Cu3GaIn2Se6 [C2, no. 5], iron incorporated on the copper sublattice by an ML model of the study of a defect (r²SCAN, against HSE06's band edges) (remark: further charges may be stable) -> E_f(defect) at EF = (EV + EC)/2 for the most favorable chemical potentials 0.18 eV